Q: What does ML-r²SCAN+rVV10 give for C14H10ClN3Cu in C2/c, #15?
A: The electron density of states mass is 7.9 m_e.

Q: What does ML-r2SCAN give for Ba7Nb(InO3)6 in R-3, #148 (T = 300 K)?
A: The median lifetime (heat carriers) is 8.9 ps.

Task: estimate the ML-r²SCAN+SOC result for C13H19ClO3 in P21, #4.
Answer: valence spin splitting 0.02 meV

Task: estimate the ML-r2SCAN result for CdS2 in Pa-3 (at 300 K).
Answer: median free path (heat carriers) 52 nm